Surrogate-model predictions

ML-predicted r2SCAN+rVV10 run on P63/mmc Co(10-11) on I41/amd Sn(100) finished: work of separation = 2.73 J m-2